Throughout this document, values are a machine-learned model's estimates of what the named functional would produce, not calculations or measurements. Some random noise has been added.

For the Be-on-Si substitution at the boundary between Si(110) and a film of HfOs (relaxed from COD 1523505) (remark: an idealized interface), the segregation energy per dopant atom expected from ML-estimated r2SCAN is -2.1 eV.
Going by ML-estimated HSE06, the neutral complex binding energy for SiGe, ordered as zinc blende (the real alloy is random) containing Cu on the Si sublattice and one Bi atom in place of a host Ge atom as nearest neighbours should be 1.7 eV.
Property: dopant segregation energy (positive if the dopant prefers the semiconductor interior to every interface site); system: the Cr interstitial in the interfacial region of Hf5Si3/Si(111) (remark: an idealized interface); ML-estimated r2SCAN value: -3.13 eV.
Based on ML-estimated HSE06, the complex binding energy (sum of the two neutral formation energies minus that of the neutral pair) for a vacant Zr site as a nearest neighbour of a single Pt atom replacing Si in zircon, ZrSiO4 is estimated at about 3.07 eV.
The ML-estimated HSE06 functional places the pair binding strength (energy by which the neutral pair lies below its separate neutral constituents) for the C interstitial and Zn at a site normally held by Ge side by side in SiGe, ordered as zinc blende (the real alloy is random) at 1.67 eV.
Applied to substitutional B on the Ge site in the interfacial region of amorphous Lu2O3/Ge(001) (remark: an idealized interface; a learned potential made the glass), ML-estimated r2SCAN gives the best-site segregation energy (interface minus semiconductor interior) as -1.5 eV.
Modelling Ni on the W sublattice and a single Mg atom replacing W on neighbouring sites in monolayer WSe2 with ML-estimated HSE06, one finds that the binding energy (neutral pair relative to its separate neutral parts, positive if bound) is about 1.5 eV.
Note that the ML-estimated r2SCAN+rVV10 relaxed separation work for litharge-type SnO(001) coated with Sn(100), with 7.0 atoms/nm² of F at the boundary (remark: this method failed a lab check: a work of adhesion's change between two substrates) is about 0.5 J/m².
Q: What is the ML-estimated HSE06 neutral binding energy (referenced to the two isolated neutral defects, positive if pairing is favoured) for a vacancy left by a missing Si atom with the Cd-on-Si substitution as its nearest neighbour in β-Si3N4? A: 3.6 eV.
ML-estimated HSE06 predicts the binding energy (separated minus paired, all defects neutral) for a single Zn interstitial directly beside one Fe atom in an interstitial position in bulk 2H-MoS2 to be about 1.19 eV.
